Calculated results with some random noise added

## α-quartz SiO2 (P3221), Hf on Si's site next to interstitial Na
approximate HSE06 results
binding energy for E_F pinned at the valence band's top: 0.28 eV

## monoclinic HfO2 (P21/c), Lu_Hf-Ta_Hf complex
approximate HSE06 results
binding energy (attraction positive) for Lu_Hf(-1) + Ta_Hf(0) → Lu_Hf–Ta_Hf(-1): 0.02 eV